Surrogate-model predictions for known or invented materials (not first-principles results).

When Ni4As3SeS4 (R3) is calculated with ML-r²SCAN, the C44 is 61.5 GPa. When SrAuAl (Pbcm) is calculated with ML-r²SCAN, the C44 is 35.2 GPa. When HfNb11 (Cmmm) is calculated with ML-r²SCAN, the C44 is 15.3 GPa. When NdGa2Ni9 (R-3m) is calculated with ML-r²SCAN, the C44 is 65.4 GPa. When BaCd4Li2 (I4/mmm) is calculated with ML-r²SCAN, the C44 is 16.5 GPa. When Mg2SnZn (Amm2) is calculated with ML-r²SCAN, the C44 is 15.6 GPa. We ran ML-r²SCAN on Cu2O5Y2 (Pna2_1) and found that its C44 is 50.6 GPa. When Gd3Y21B7AuCl24 (P4mm) is calculated with ML-r²SCAN+rVV10, the C44 is 21.9 GPa. When Ca14HfPt2Sr12W3 (P-3m1) is calculated with ML-r²SCAN, the C44 is 10.6 GPa. We ran ML-r²SCAN on NbNi6Zn (P4/mmm) and found that its C44 is 134.2 GPa. When W6Ni6Sb (Fd-3m) is calculated with ML-r²SCAN, the C44 is 117.6 GPa. When In3Pd2 (P-3m1) is calculated with ML-r²SCAN, the C44 is 42.6 GPa. When CuSi4Te2 (R-3m) is calculated with ML-r²SCAN, the C44 is 15.5 GPa. When Au2Fe5V (I4/mmm) is calculated with ML-r²SCAN, the C44 is 79.8 GPa. When AgCa2Ga (C222_1) is calculated with ML-r²SCAN, the C44 is 19.1 GPa. We ran ML-r²SCAN+rVV10 on ErNdSe3 (Cmcm) and found that its C44 is 27.5 GPa. When C4MoZr3 (R-3m) is calculated with ML-r²SCAN, the C44 is 191.3 GPa. We ran ML-r²SCAN on Cu3InSc4 (P4/mmm) and found that its C44 is 56.8 GPa. We ran ML-r²SCAN on Ir5RhZn6 (Cmmm) and found that its C44 is 128.3 GPa. When CaLaPdGa (Amm2) is calculated with ML-r²SCAN, the C44 is 16.4 GPa. We ran ML-r²SCAN+rVV10 and r²SCAN on Y3AlS6 (Cmc21) and found that its C44 is 26.2 GPa. When Ba8CuPt3 (R-3m) is calculated with ML-r²SCAN+rVV10, the C44 is 3.6 GPa. When Sr2Ga3Si4 (C2/m) is calculated with ML-r²SCAN, the C44 is 41.2 GPa. We ran ML-r²SCAN on IrZnZr2 (P2_1/m) and found that its C44 is 66.4 GPa. We ran ML-r²SCAN+U on AlCa2CrIn2O12Sc2 (C2/m) and found that its C44 is 61.2 GPa. When Mo5N14Sc4 (P-3m1) is calculated with ML-r²SCAN, the C44 is 75.3 GPa. We ran ML-r²SCAN on BiNdO6Ra2 (C2/m) and found that its C44 is 45.5 GPa. We ran ML-r²SCAN on InNi4Pa5 (P4/m) and found that its C44 is 37.2 GPa. We ran ML-r²SCAN on In5Y2Zn3 (P-4m2) and found that its C44 is 27.4 GPa. When Au8Cs4In9Rh3 (Cmcm) is calculated with ML-r²SCAN, the C44 is 14.9 GPa. We ran ML-r²SCAN and PBEsol+U on AlInS5Sr2 (Cmc2_1) and found that its C44 is 19.2 GPa. When ZrMoC2 (R3m) is calculated with ML-r²SCAN, the C44 is 196.4 GPa.